| crystal | space group | theory | electron effective mass [m_e] |
|---|---|---|---|
| monoclinic V4O3F9 | #5 | ML-r²SCAN+U | 7.5 |
| orthorhombic BaCdSiTe4 | #23 | ML-r²SCAN+rVV10 | 0.36 |
| U2Tl10Zn2SnS14 | R-3 | ML-r²SCAN+rVV10 | 4.9 |
| orthorhombic SrY2MgO5 | #71 | ML-HSE06 with spin-orbit coupling where it matters, over all directions | 0.68 |